Estimated by a model fitted to DFT

estimated r2SCAN gives Fe migration by the vacancy mechanism in SiC (F-43m) (3C, on C's site, paired with a vacancy of C, charge +3) an energy barrier for diffusion (excluding formation) of 6.16 eV.